These calculated values have been blurred a little, so none is exact

Formula, System, Method, Migration barrier (in all three dimensions) [eV]
bixbyite In₂O₃, "migration of the Mn interstitial, q = +2, unpaired electrons: 5", approximate DFT (r2SCAN), 0.9